Machine-learning estimates, not calculations

Formula; Case; Functional; Energy barrier for diffusion (excluding formation) [eV]
anatase TiO2; Lu(i) [+3]; ML-HSE06; 1.62